# Values estimated by a neural network for known or invented materials (not calculations)

Ag2BeSnSe4 in I-42m, Pt on Sn's site, in the growth that favours it most
functional: ML-r2SCAN+rVV10 with HSE06 band edges
remark: further charges may be stable
ΔH$_f$ (E$_F$ = E$_{VBM}$ + E$_g$/2): 2.0 eV

Ba$_2$GaGeN in #11, vanadium substitutional on Ge
functional: ML-HSE
remark: further charges may be stable
(0/-) level relative to the valence band maximum: 0.4 eV

FeGaO$_3$ in #161, calculated at 300 K
functional: ML-r²SCAN
isotopically pure lattice thermal conductivity: 12 W m-1 K-1

Zn3In6Hg3Bi2Te18 in Cc, temperature: 300
functional: ML-r2SCAN+rVV10
r2SCAN-BTE orientationally averaged lattice thermal conductivity at 300 K in the isotopically pure limit: 0.5 W m-1 K-1